Neural-network predictions for possibly hypothetical materials.

Pt4Sn3Ge [Pm, #6] was studied in ML-DFT-r2SCAN, where its absorptive part of the interband relative permittivity at 0.5 eV equals 46. NiZr7Te14 [P3, #143] was studied in ML-DFT-r2SCAN, where its absorptive part of the interband relative permittivity at 0.5 eV equals 17.8.